Estimates, from a fitted model

ML-estimated volume per atom [Å³/atom]:
BiSr$_2$PO$_6$: 15.11
MgSiGeO5: 10.53
MgSrZnTeO$_6$: 11.57
Cr$_2$EuNa$_3$O$_9$: 14.19
Ba2VO2F: 17.77
CeP$_2$O$_6$F$_2$: 14.38
Lu2H4Pt: 11.19
Eu3P2S8: 23.9
As$_3$SnTe$_6$: 28.8
ZnBa$_2$TeO$_6$: 13.65
WLaMg$_2$O$_6$: 11.73
WYB$_4$: 10.56
ordered Na$_{0.5}$Rb$_{2.5}$ClSe$_2$O$_6$: 19.61
Rb2LiBO3: 15.60
InSn$_3$Se$_4$Cl [I4/mcm]: 27.1
DyIrP: 17.66